Surrogate-model predictions

When RbYS2(10-14) [R-3m] on SnSe(100) [Pnma] is calculated with ML-estimated r2SCAN+rVV10, the ideal work of separation (W_sep) is 0.5 J m⁻².
We ran ML-estimated r2SCAN+rVV10 on Ta2Si(101) [I4/mcm] on GaF3(01-12) [R-3c] (remark: this method failed a lab check: work of separation) and found that its ideal work of separation (W_sep) is 1.3 J m⁻².
When HfIr3(111) [Pm-3m] on As(0001) [R-3m] is calculated with ML-estimated r2SCAN+rVV10, the ideal work of separation (W_sep) is 2.4 J m⁻².
When a Ce(111)/BN(110) (zinc blende type) stack is calculated with ML-estimated r2SCAN+rVV10 (remark: this method failed its lab check), the separation work is 2 J m⁻².
We ran ML-estimated r2SCAN+rVV10 on Pd(111) on Ta2C(01−11) (anti-CdI2 structure) (remark: this method has passed no lab check, and failed one on pairs that react) and found that its separation work is 4.3 J m⁻².
We ran ML-estimated r2SCAN+rVV10 on LaPd3(100) [Pm-3m] on CuS2(100) [Pa-3] and found that its ideal work of separation (W_sep) is 2.6 J m⁻².
We ran ML-estimated r2SCAN+rVV10 on Co(0001) [P63/mmc] on SrAgP(0001) [P63/mmc] (remark: this method failed a lab check: work of separation) and found that its ideal work of separation (W_sep) is 2.3 J m⁻².
We ran ML-estimated r2SCAN+rVV10 on Nb3S4(10-10) [P63/m] on Hf(0001) [P63/mmc] and found that its ideal work of separation (W_sep) is 2.7 J m⁻².
When Co2Al9(001) [P21/c] on BiOI(001) [P4/nmm] is calculated with ML-estimated r2SCAN+rVV10 (remark: this method failed a lab check: work of separation), the ideal work of separation (W_sep) is 0.4 J m⁻².
We ran ML-estimated r2SCAN+rVV10 on HoHg(100) [Pm-3m] on LaAlO3(10-14) [R-3c] (remark: this method failed a lab check: work of separation) and found that its ideal work of separation (W_sep) is 2.2 J m⁻².
We ran ML-estimated r2SCAN+rVV10 on TiAl3(001) [I4/mmm] on Cr5B3(101) [I4/mcm] and found that its ideal work of separation (W_sep) is 5 J m⁻².
When C2/m NbAs2(20-1) on Cmcm TaB(010) is calculated with ML-estimated r2SCAN+rVV10, the ideal work of separation (W_sep) is 3.8 J m⁻².
When Mo2N(100) [I41/amd] on Ba2ZnN2(001) [I4/mmm] is calculated with ML-estimated r2SCAN+rVV10 (remark: this method failed a lab check: work of separation), the ideal work of separation (W_sep) is 1.3 J m⁻².
We ran ML-estimated r2SCAN+rVV10 on SiO2(001) [I-42d] on RbAlF4(001) [P4/mbm] and found that its ideal work of separation (W_sep) is 1 J m⁻².
When Ru2Si(010) [Pnma] on NiSb2(010) [Pnnm] is calculated with ML-estimated r2SCAN+rVV10, the ideal work of separation (W_sep) is 2.3 J m⁻².
When Ta5Si3(211) [I4/mcm] on BaTe(100) [Fm-3m] is calculated with ML-estimated r2SCAN+rVV10 (remark: this method failed a lab check: work of separation), the ideal work of separation (W_sep) is 0.9 J m⁻².
We ran ML-estimated r2SCAN+rVV10 on Fm-3m TiC(100) on Pa-3 RuSe2(100) (remark: this method failed a lab check: work of separation) and found that its ideal work of separation (W_sep) is 0.9 J m⁻².
When Er(10-10) [P63/mmc] on LaSF(001) [P4/nmm] is calculated with ML-estimated r2SCAN+rVV10 (remark: this method failed a lab check: work of separation), the ideal work of separation (W_sep) is 1.7 J m⁻².
We ran ML-estimated r2SCAN+rVV10 on ScNi2(100) [Fd-3m] on K2SnCl6(110) [Fm-3m] (remark: this method failed a lab check: work of separation) and found that its ideal work of separation (W_sep) is 1.6 J m⁻².
We ran ML-estimated r2SCAN+rVV10 on a CoAl(110)/orthorhombic perovskite-structured SrHfO3(001) stack (remark: this method failed a lab check: a work of adhesion's change between two substrates) and found that its separation work is 1.4 J m⁻².
When P63/mmc Cr2AlC(0001) on Fm-3m TiN(100) is calculated with ML-estimated r2SCAN+rVV10, the ideal work of separation (W_sep) is 2.9 J m⁻².
We ran ML-estimated r2SCAN+rVV10 on Ba3TiS5(001) [I4/mcm] on CoAl2O4(110) [Fd-3m] and found that its ideal work of separation (W_sep) is 1.4 J m⁻².
When Pbam Ru5Si3(110) on P6/mmm LaZn5(10-10) is calculated with ML-estimated r2SCAN+rVV10, the ideal work of separation (W_sep) is 3.6 J m⁻².
We ran ML-estimated r2SCAN+rVV10 on Cu3Au(111) on LiGaO2(010) (β-NaFeO2 structure) (remark: this method failed a lab check: a work of adhesion's change between two substrates) and found that its separation work is 1.1 J m⁻².
We ran ML-estimated r2SCAN+rVV10 on TiTe2(0001) [P-3m1] on Er(0001) [P63/mmc] and found that its ideal work of separation (W_sep) is 2 J m⁻².
When Imm2 Cu2SnTe3(101) on Fd-3m NdPt2(100) is calculated with ML-estimated r2SCAN+rVV10, the ideal work of separation (W_sep) is 2.1 J m⁻².
We ran ML-estimated r2SCAN+rVV10 on MgAg(110) [Pm-3m] on TiTc(111) [Pm-3m] and found that its ideal work of separation (W_sep) is 2.7 J m⁻².
We ran ML-estimated r2SCAN+rVV10 on CrB(010) [Cmcm] on Ti2N(110) [P42/mnm] and found that its ideal work of separation (W_sep) is 5.4 J m⁻².
When an Al(001)/Ta-terminated TaN(10−12) (tungsten carbide type) stack is calculated with ML-estimated r2SCAN+rVV10 (remark: this method has passed no lab check, and failed one on pairs that react), the separation work is 3.3 J m⁻².
We ran ML-estimated r2SCAN+rVV10 on ZnGa2Se4(100) [I-4] on BaSb2O6(10-12) [P-31m] and found that its ideal work of separation (W_sep) is 0.7 J m⁻².
We ran ML-estimated r2SCAN+rVV10 on NiAl(110) [Pm-3m] on BaSiF6(11-20) [R-3m] (remark: this method failed a lab check: work of separation) and found that its ideal work of separation (W_sep) is 0.3 J m⁻².
When C2/m MgMoO4(110) on P42/mnm GeO2(101) is calculated with ML-estimated r2SCAN+rVV10, the ideal work of separation (W_sep) is 1.1 J m⁻².